Predictions of a model fitted to DFT for possibly hypothetical materials (not first-principles results)

Crystal & Space group & Method & Remark & Result \\
\hline
orthorhombic Cr4AlB6 & Cmmm, no. 65 & ML-r2SCAN & - & states at the Fermi level 0.298 per eV per atom \\
monoclinic Y2Se4O11 & C2/c, no. 15 & ML-r2SCAN & - & hydrostatic bulk modulus 53 GPa \\
Ca24Cu3Sn6Bi2Pd & P-3 & ML-r2SCAN & - & interband ε2 (1 eV) 19.1 \\
Tb4Ni29La5 & C2/m & ML-r2SCAN & 4f moments left out & magnetisation 0.122 T \\
triclinic Cs2Rb4As3S5O10 & P-1, no. 2 & ML-r2SCAN & - & electron Frohlich coupling 13.0 \\
orthorhombic LiTaNb2 & Cmmm, no. 65 & ML-r2SCAN & - & cohesive energy 5.51 eV/atom \\
monoclinic Cd8Hg3Te7S4 & Pm, no. 6 & ML-r²SCAN+rVV10 & - & hydrostatic bulk modulus 44 GPa \\
monoclinic Ca2CrZrO6 & P21/c, no. 14 & ML-HSE06 & - & reflectance below the gap 0.142 \\
tetragonal Na5Nd4Si4S16F & I-4, no. 82 & ML-r2SCAN & - & refractive index 2.16 \\
cubic La2O3(110)/tetragonal ScPO4(100) junction & - & ML-r²SCAN+rVV10 & - & shortest distance across 1.96 Å \\
Rh(111) bonded to MoO2(100) & - & ML-r²SCAN+rVV10 & this method failed a lab check & work of adhesion (at most twice the metal's surface energy) 1.99 J/m² \\
monoclinic Nb2VSi6P8Ru & P2/m, no. 10 & ML-r²SCAN+rVV10 & - & density 4.44 g/cm³ \\